Output of a DFT surrogate for real and hypothetical materials (not calculations)

According to ML-r²SCAN, the Ga–Ni antisite pair in Y5NiGa4 in P4/mmm (charge: 0) has an energy to exchange two nearby atoms of 0.4 eV.
At the ML-r²SCAN level, the Au–Zr antisite pair in Hf3Zr3Cu2Au in I4mm (charge: 0) shows an energy to exchange two nearby atoms of 1.5 eV.